Ta2Mo3O11 in Cm / ML-r²SCAN / electron effective mass m* 2.24 m_0
Sc8Si2AgBi5Te8 in P-3m1 / ML-r2SCAN+rVV10 / plasma frequency 1.97 eV
NaSbO3/YLuO3 on AgTaO3(001) / an ML model of a dielectric-dependent hybrid with spin–orbit coupling (remark: this method failed a lab check) / conduction band offset (YLuO3 relative to NaSbO3) 3.95 eV
Zr2Ru3Sb2 in P-1 / ML-r²SCAN (remark: without LO-TO splitting) / ω_max(Γ) 242 cm^-1
body-centered cubic wolfram, Ge as a dilute alloying solute / ML-r²SCAN / solution energy relative to the elemental solute 1.20 eV
PmTiO3Br in C2/m / ML-r²SCAN / mean κ_lat at room temperature with no phonon–isotope scattering (r2SCAN phonon BTE) 2.34 W/(m K)
WMoN4 in Pmma / ML-r²SCAN / static dielectric constant κ 19.3
Pd2CuGe (101) in P4/mmm / ML-r²SCAN / WF 4.66 eV
ScMn2Cu in P3 / ML-r²SCAN / formation energy from the elements -0.11 eV atom⁻¹
niobium nitride (10-10) (P-6m2)/tungsten trioxide (001) (P4/nmm) junction / ML-r2SCAN+rVV10 (remark: this method failed a lab check) / work of separation 0.39 J m⁻²
Ge2Si2O7 in C2, O_{i} center, in the growth that favours it most / ML-r2SCAN with HSE06 band edges (remark: further charges may be stable) / formation energy for EF in the middle of the band gap 2.10 eV
SnGe7Te8 in R3m, Al_{Sn} center, in the growth that favours it most / ML-r2SCAN+rVV10 with HSE06 band edges (remark: further charges may be stable) / formation energy for EF in the middle of the band gap 0.81 eV
AgMg(110)/calcium zirconate (001) / ML-r2SCAN+rVV10 (remark: this method failed a lab check) / work of separation 1.15 J m⁻²
Y4IrSi3 (010) in Pmm2 / ML-r²SCAN / specific surface energy 1.08 J m⁻²
orthorhombic scandium(III) molybdate, Sc_Mo + Mo_Sc antisite pair, charge: 0 / ML-r²SCAN / antisite pair formation energy (nearby sites) 5.09 eV
Ta2Ti12Ni6Sb4Mo3 (12-32) in R-3m / ML-r²SCAN / WF 3.85 eV